Machine-learning estimates for materials that may not exist (not first-principles results)

We ran ML-r2SCAN+rVV10 on Im-3m Mo(100) on I-42m Cu2WS4(001) (remark: this method failed a lab check) and found that its work of separation per unit area is 2.23 J/m^2. When the Fm-3m BaS(100)/P-4m2 Ga2AsP(100) [zincblende (110)] interface is calculated with ML-r2SCAN+rVV10 (remark: this method failed a lab check), the work of separation per unit area is 0.45 J/m^2. When R-3c Zr3O(10-11) on Pnma CaMnO3(010) is calculated with ML-r2SCAN+rVV10 (remark: this method failed a lab check), the work of separation per unit area is 5.71 J/m^2. We ran ML-r2SCAN+rVV10 on P2/c InTaO4(010) on I-42d CuBS2(101) (remark: this method failed a lab check) and found that its work of separation per unit area is 0.94 J/m^2. When the I4/mmm In(101)/P-31m Ta2N(11-2-1) interface is calculated with ML-r2SCAN+rVV10 (remark: this method failed a lab check), the work of separation per unit area is 2.37 J/m^2. We ran ML-r2SCAN+rVV10 on the I41/amd Sn(100)/R-3m Pt3Te4(0001) interface (remark: this method failed a lab check) and found that its work of separation per unit area is 0.65 J/m^2. We ran ML-r2SCAN+rVV10 on the Fm-3m CaS(100)/Fm-3m Co2FeGa(110) interface (remark: this method failed a lab check) and found that its work of separation per unit area is 1.10 J/m^2. We ran ML-r2SCAN+rVV10 on P63/mmc Hf2S(10-10) on P63/mmc Ti2AlN(0001), fit 2 (remark: this method failed a lab check) and found that its work of separation per unit area is 3.59 J/m^2. We ran ML-r2SCAN+rVV10 on the P-6m2 TaN(10-10)/Fm-3m Li2Te(111) interface (remark: this method failed a lab check) and found that its work of separation per unit area is 0.48 J/m^2. When the Pnma NiSi(001)/R-3m Ba2PCl(0001) interface is calculated with ML-r2SCAN+rVV10 (remark: this method failed a lab check), the work of separation per unit area is 0.61 J/m^2. We ran ML-r2SCAN+rVV10 on the Pnma CaTiO3(001)/P63mc GaN(11-20) interface (remark: this method failed a lab check) and found that its work of separation per unit area is 2.01 J/m^2. We ran ML-r2SCAN+rVV10 on the R-3m GeSb2Te4(0001)/P4mm BaTiO3(100) interface (remark: this method failed a lab check) and found that its work of separation per unit area is 0.39 J/m^2. When the P-3m1 NiTe2(0001)/Pmc21 AlGaN2(010) [wurtzite (10-10)] interface is calculated with ML-r2SCAN+rVV10 (remark: this method failed a lab check), the work of separation per unit area is 0.70 J/m^2. When the Pm-3m LaCd(100)/F-43m AgI(110) interface is calculated with ML-r2SCAN+rVV10 (remark: this method failed a lab check), the work of separation per unit area is 1.76 J/m^2. We ran ML-r2SCAN+rVV10 on the I4/mmm Sr4As2O(001)/Fm-3m Co2FeGa(100) interface (remark: this method failed a lab check) and found that its work of separation per unit area is 1.61 J/m^2. When the Pm-3m Ti3AlC(100)/Fm-3m YP(100) interface is calculated with ML-r2SCAN+rVV10 (remark: this method failed a lab check), the work of separation per unit area is 2.06 J/m^2. We ran ML-r2SCAN+rVV10 on Pm-3m TbZn(111) on P42/nmc ZrO2(001), fit 2 (remark: this method failed a lab check) and found that its work of separation per unit area is 1.92 J/m^2. We ran ML-r2SCAN+rVV10 on the I4/mcm Hf2Ge(101)/Pc Ag2ZnSiS4(010) interface (remark: this method failed a lab check) and found that its work of separation per unit area is 1.81 J/m^2. When the P4/nmm SmSF(001)/Pnma SrGd2O4(100) interface is calculated with ML-r2SCAN+rVV10 (remark: this method failed a lab check), the work of separation per unit area is 0.58 J/m^2. We ran ML-r2SCAN+rVV10 on Im-3m Ta(110) on Fm-3m CaO(100) (remark: this method failed a lab check) and found that its work of separation per unit area is 1.16 J/m^2. When C2/m Sr2Ru3O10(100) on P-3m1 La2O3(0001) is calculated with ML-r2SCAN+rVV10 (remark: this method failed a lab check), the work of separation per unit area is 0.86 J/m^2. We ran ML-r2SCAN+rVV10 on the R-3m B6As(0001)/P-3m1 MgCl2(0001) interface (remark: this method failed a lab check) and found that its work of separation per unit area is 0.17 J/m^2. When the P4/nmm SnO(001)/I-42d AgAlSe2(101) interface, coincidence cell 2 is calculated with ML-r2SCAN+rVV10 (remark: this method failed a lab check), the work of separation per unit area is 0.34 J/m^2. We ran ML-r2SCAN+rVV10 on the I-43d Cu15Si4(100)/Pca21 ZrO2(100) interface, coincidence cell 4 (remark: this method failed a lab check) and found that its work of separation per unit area is 1.11 J/m^2.